Predictions of a model fitted to DFT for known or invented materials.

crystal  method  remark  conduction band offset of the second layer with respect to the first layer [eV]
LaGa0.75Sc0.25O3/Ba0.5Ca0.5SnO3 on AgNbO3(001)  an ML model of a dielectric-dependent hybrid + SOC  this method failed a lab check  -2.87
junction between NaTaO3 and SrGeO3 on a (001) Ba0.5Ca0.5TiO3 substrate  an ML model of a dielectric-dependent hybrid + SOC  this method failed a lab check  -1.69